Estimates for ideal, clean interfaces

When the TaTe2(20-1)/BaMg2P2(0001) interface is calculated with ML-r²SCAN+rVV10 (remark: this method failed a lab check: work of separation), the separation work is 0.54 J/m2.